crystal & method & electron barrier [eV] \\
\hline
W(110) on top of Sr-terminated SrHfO$_3$(010) (orthorhombic perovskite type) & ML-r2SCAN+rVV10 with HSE06 band edges & 1.61 \\
Pb(111) on top of SiO$_2$(111) (α-cristobalite structure) & ML-r2SCAN+rVV10 with HSE06 band edges & 4.65 \\
Pt(111) on top of YAlO$_3$(001) (orthorhombic perovskite type) & ML-r2SCAN+rVV10 with HSE06 band edges & 4.23 \\
Bi(0001) on top of ZnTiO$_3$(0001) (ilmenite type) & ML-r2SCAN+rVV10 with HSE06 band edges & 2.25 \\
CuPd(110) on top of SrO(001) (rock salt type) & ML-r2SCAN+rVV10 with HSE06 band edges & 2.64 \\
Tl(0001) on top of ZnF$_2$(110) (rutile type) & ML-r2SCAN+rVV10 with HSE06 band edges & 0.62 \\
TiN(001) on top of LaOBr(001) (matlockite type) & ML-r2SCAN+rVV10 with HSE06 band edges & 0.48 \\
NiAl(110) on top of Sr-terminated SrSnO$_3$(010) (orthorhombic perovskite type) & ML-r2SCAN+rVV10 with HSE06 band edges & 0.04 \\
CuAu(101) on top of Al$_2$SiO$_5$(001) (andalusite type) & ML-r2SCAN+rVV10 with HSE06 band edges & 3.89 \\
Sn(100) on top of NaTaO$_3$(001) (orthorhombic perovskite type) & ML-r2SCAN+rVV10 with HSE06 band edges & 0.07 \\
CuZn(110) on top of Ca-terminated CaSnO$_3$(010) (orthorhombic perovskite type) & ML-r2SCAN+rVV10 with HSE06 band edges & 0.76 \\
NiAl(110) on top of SrHfO$_3$(001) (orthorhombic perovskite type) & ML-r2SCAN+rVV10 with HSE06 band edges & 1.93 \\
Cd(0001) on Si3N4(10−10) (α-silicon nitride structure) & ML-r2SCAN+rVV10 with HSE06 band edges & 3.93 \\
In(101) on top of BaO-terminated BaTiO$_3$(001) (cubic perovskite type) & ML-r2SCAN+rVV10 with HSE06 band edges & 0.76 \\
Mo(110) on top of SnO$_2$(100) (rutile type) & ML-r2SCAN+rVV10 with HSE06 band edges & -0.50 \\
Mg(0001) on Y2Si2O7(111) (thortveitite structure) & ML-r2SCAN+rVV10 with HSE06 band edges & 1.54 \\